Rough figures, taken from calculations and perturbed at random

| crystal | space group | case | functional | remark | (0/2+) level's depth below the conduction band minimum [eV] |
|---|---|---|---|---|---|
| β-gallium oxide | C2/m | defect pair of the Ga vacancy and a Sn dopant on a Ga site | approximate DFT-HSE06 | Sn_Ga–v_Ga(+2) can rearrange into a lower defect; the host may rearrange around Sn_Ga–v_Ga(+2); Sn_Ga–v_Ga can rearrange into a lower defect | 2.99 |